ML-r2SCAN meta-GGA gives B₂CdCu₂O₆ in I4̄2m a magnon band width of 51 meV.
ML-r2SCAN meta-GGA predicts that Cu₃Mg₂Sn₂ in R3̄m has a lowest principal unscreened plasma frequency of 5.22 eV.
ML-r2SCAN meta-GGA gives Cd4SbPBr2 in Pc a r²SCAN energy gap without spin-orbit interaction of 1.15 eV.
ML-r2SCAN+rVV10 with HSE06 band edges gives R-3m RbLaO2(0001) on P63/mmc MoS2(0001) a conduction band discontinuity ΔE_c (positive if higher in RbLaO₂) of 3.83 eV.
ML-r2SCAN+rVV10 shifted to the HSE06 gap gives C₁₅H₁₆N₂O₄S in P1̄ an optical constant n at 589 nm of 1.90.
ML-HSE06 hybrid DFT predicts that OPuScTe in R3 has a bandgap calculated with spin–orbit coupling (SOC) of 0.32 eV.
ML-r2SCAN+rVV10 predicts that amorphous Hf-Al-P-O (cation ratio Hf:Al:P = 49:31:20) (remark: a learned potential made the glass) has a mean cation coordination number of 5.29.
ML-r2SCAN meta-GGA predicts that Ag₅Ca₂Ti₄ in Fmmm has a plasma frequency along the direction where it is highest of 2.63 eV.
ML-r2SCAN+rVV10 gives Ga₂InS₅Te₂Y₁₂ in Cm an elastic modulus c13 of 46 GPa.
ML-r2SCAN meta-GGA gives CoOs₉Ru₂ in P1̄ a spin polarisation of the current of -6 %.
ML-r2SCAN meta-GGA predicts that Ge₂Hf₂Ta in P4/mbm has an average phonon frequency of 162 cm-1.
ML-r2SCAN+U and HSE06 predicts that Ba₄MnMo₂O₁₂ in R3̄m has a highest polar LO phonon frequency of 837 cm-1.
ML-r2SCAN meta-GGA gives BiHgYb in P6₃/mmc a plasmonic quality factor −ε_1/ε_2 at 633 nm of 0.05.
ML-r2SCAN meta-GGA predicts that AsLaLu₄Se₂ in Imma has a lowest principal unscreened plasma frequency of 2.38 eV.
ML-r2SCAN+rVV10 gives Cs2GdLuCd2S6 in P-1 a θ_D (from mean phonon frequency) of 294 K.
ML-HSE06 hybrid DFT predicts that Sr5Ti2CdPbO11 in P-1 has a predicted smallest direct gap of 3.87 eV.
ML-r2SCAN meta-GGA predicts that Cu₂HfMn₃ in P6/mmm has a volume of 14.6 Å3/atom.
ML-r2SCAN meta-GGA gives F₆FrHfLi in P312 a bandgap calculated with spin–orbit coupling (SOC) of 7.40 eV.
ML-r2SCAN + SOC gives ordered Ba₀.₅Ca₀.₅Se in R3m a SOC-induced valence-band spin splitting of 0.00 meV.
ML-r2SCAN meta-GGA gives AuHf₂Sb₅Ti₁₆ in P4/nmm a Poisson's ratio of 0.299.
ML-r2SCAN+rVV10 shifted to the HSE06 gap gives Rb3CeP2S8 in P21/c a direct absorption edge (α = 10 μm⁻¹) of 5.90 eV.
ML-r2SCAN meta-GGA predicts that Ga₂La₂Te in R3̄m has an elastic modulus c33 of 110 GPa.
ML-r2SCAN with HSE06 band edges gives YPt₃/c-BN(001) (remark: this method failed a lab check) a p-type barrier height of 2.15 eV.
ML-r2SCAN meta-GGA predicts that K₅Mn₆Na₁₅Ni₂S₂₀ in R3m has a Debye temperature T_D of 290 K.
ML-r2SCAN meta-GGA gives Au₂CGa₂Sm in P4/mmm a mean ε2 over 800–2500 nm (interband only, no Drude term) of 28.6.
ML-r2SCAN+U gives GdNaO₈Zn₆ in Pm3̄ an energy of the lowest non-ferromagnetic order relative to the ferromagnetic state of 0 meV per magnetic atom.
ML-r2SCAN+rVV10 with HSE06 band edges gives Pmc21 AlInN2(010) [wurtzite (10-10)] on Fm-3m ZrO2(111) a conduction band discontinuity ΔE_c (positive if higher in AlInN₂) of -1.02 eV.
ML-r2SCAN meta-GGA gives Rh₅Sc₆Ti in Cmmm an interband part of Im ε(ω) at a photon energy of 2 eV of 11.2.
ML-r2SCAN+rVV10 and r2SCAN predicts that Mg3CdS4 in P-43m has a largest energy harvesting figure of merit e_31,f²/ε of 1.67 GPa.
ML-r2SCAN meta-GGA gives Ga₂Ni₂₁Zn₆ in Fm3̄m a magnetic moment per atom of 0.282 μB/atom.
ML-r2SCAN meta-GGA gives CaSc2Zn3 in P4/mmm a mean ε2 over 800–2500 nm (interband only, no Drude term) of 22.1.
ML-r2SCAN meta-GGA predicts that GaSiTa in Cmcm has an ε_1 at 633 nm of 15.1.